Calculated results with some random noise added

4H-carborundum, oxygen at an interstitial site paired with oxygen at an interstitial site | approximate HSE | binding energy (> 0 is attractive) for n-type limit, EF = Ec 0.46 eV